Output of a DFT surrogate for known or invented materials

## orthorhombic PdCd2Se4 [Imma]
ML-r2SCAN results
reflectance at 633 nm: 40.9 %

## orthorhombic Ca2GaAsPt [Immm]
ML-r2SCAN results
reflectance at 633 nm: 39.7 %